{"compound": "amorphous B–Y–Al–Ta–O (14.6 at.% B, 11.2 at.% Y, 8.8 at.% Al, 3.8 at.% Ta and 61.5 at.% O)", "method": "ML-r²SCAN+rVV10", "remark": "a learned potential made the glass", "Young's modulus of elasticity [GPa]": 94}
{"compound": "amorphous Ge74Zr16Ti5Bi5 oxide", "method": "ML-r²SCAN+rVV10", "remark": "a learned potential made the glass", "Young's modulus of elasticity [GPa]": 55}
{"compound": "amorphous Sn–Hf–Lu–O (18.5 at.% Sn, 10.6 at.% Hf, 5.1 at.% Lu and 65.8 at.% O)", "method": "ML-r²SCAN+rVV10", "remark": "a learned potential made the glass", "Young's modulus of elasticity [GPa]": 131}
{"compound": "amorphous Zr–Bi–Hf–Ti–O (11.9 at.% Zr, 9.8 at.% Bi, 9.8 at.% Hf, 3.5 at.% Ti and 65 at.% O)", "method": "ML-r²SCAN+rVV10", "remark": "a learned potential made the glass", "Young's modulus of elasticity [GPa]": 102}
{"compound": "amorphous Ge42Al18Te40", "method": "ML-r²SCAN+rVV10", "remark": "a learned potential made the glass", "Young's modulus of elasticity [GPa]": 43.3}
{"compound": "amorphous NbTeSeS (atomic ratio Nb:Te:Se:S = 19:16:56:9)", "method": "ML-r²SCAN+rVV10", "remark": "a learned potential made the glass", "Young's modulus of elasticity [GPa]": 22.5}
{"compound": "amorphous Pb–Ba–Al–W–O (19.1 at.% Pb, 16 at.% Ba, 4.9 at.% Al, 4.4 at.% W and 55.7 at.% O)", "method": "ML-r²SCAN+rVV10", "remark": "a learned potential made the glass", "Young's modulus of elasticity [GPa]": 33.1}
{"compound": "amorphous Fe69B27Ta4", "method": "ML-DFT-r2SCAN", "remark": "a learned potential made the glass; the modulus is about 15% above a fully relaxed glass's", "Young's modulus of elasticity [GPa]": 195}
{"compound": "amorphous Zr–Sr–Lu–O–N (25.5 at.% Zr, 9.4 at.% Sr, 4.3 at.% Lu, 48.6 at.% O and 12.2 at.% N)", "method": "ML-r²SCAN+rVV10", "remark": "a learned potential made the glass", "Young's modulus of elasticity [GPa]": 107}
{"compound": "amorphous GeAsSbSe (atomic ratio Ge:As:Sb:Se = 24:16:6:54)", "method": "ML-r²SCAN+rVV10", "remark": "a learned potential made the glass", "Young's modulus of elasticity [GPa]": 19.0}
{"compound": "amorphous Ti59Zn30Nb11 oxide", "method": "ML-r²SCAN+rVV10", "remark": "a learned potential made the glass", "Young's modulus of elasticity [GPa]": 110}
{"compound": "amorphous Cr60Ge22Pt18 oxide", "method": "ML-r²SCAN+rVV10", "remark": "a learned potential made the glass", "Young's modulus of elasticity [GPa]": 51.5}
{"compound": "amorphous Si5Se50Te45", "method": "ML-r²SCAN+rVV10", "remark": "a learned potential made the glass", "Young's modulus of elasticity [GPa]": 16.1}
{"compound": "amorphous MoTeSe (atomic ratio Mo:Te:Se = 26:66:8)", "method": "ML-r²SCAN+rVV10", "remark": "a learned potential made the glass", "Young's modulus of elasticity [GPa]": 28.2}
{"compound": "amorphous Al50Y33Sc17 oxide", "method": "ML-r²SCAN+rVV10", "remark": "a learned potential made the glass", "Young's modulus of elasticity [GPa]": 127}
{"compound": "amorphous Si–Ga–Ta–O (21.5 at.% Si, 10.8 at.% Ga, 2.4 at.% Ta and 65.3 at.% O)", "method": "ML-r²SCAN+rVV10", "remark": "a learned potential made the glass", "Young's modulus of elasticity [GPa]": 64}
{"compound": "amorphous Hf–Sr–Ti–La–O (15.3 at.% Hf, 9.3 at.% Sr, 7.8 at.% Ti, 4.8 at.% La and 62.8 at.% O)", "method": "ML-r²SCAN+rVV10", "remark": "a learned potential made the glass", "Young's modulus of elasticity [GPa]": 97}
{"compound": "amorphous Hf57Al35Ta8 oxide", "method": "ML-r²SCAN+rVV10", "remark": "a learned potential made the glass", "Young's modulus of elasticity [GPa]": 150}
{"compound": "WCu glass (atomic ratio W:Cu = 55:45)", "method": "ML-DFT-r2SCAN", "remark": "a learned potential made the glass; the modulus is about 15% above a fully relaxed glass's", "Young's modulus of elasticity [GPa]": 160}
{"compound": "amorphous Zn47Si40Y13 oxide", "method": "ML-r²SCAN+rVV10", "remark": "a learned potential made the glass", "Young's modulus of elasticity [GPa]": 84}
{"compound": "amorphous Y21P15Se64", "method": "ML-r²SCAN+rVV10", "remark": "a learned potential made the glass", "Young's modulus of elasticity [GPa]": 28.8}
{"compound": "amorphous Nb–Si–Ge–Ta–O (13.4 at.% Nb, 8.2 at.% Si, 4.6 at.% Ge, 4.3 at.% Ta and 69.6 at.% O)", "method": "ML-r²SCAN+rVV10", "remark": "a learned potential made the glass", "Young's modulus of elasticity [GPa]": 63}
{"compound": "amorphous In–Si–Zn–O (26.9 at.% In, 7.5 at.% Si, 5.1 at.% Zn and 60.5 at.% O)", "method": "ML-r²SCAN+rVV10", "remark": "a learned potential made the glass", "Young's modulus of elasticity [GPa]": 98}
{"compound": "amorphous Si8Sb5Te75S12", "method": "ML-r²SCAN+rVV10", "remark": "a learned potential made the glass", "Young's modulus of elasticity [GPa]": 18.3}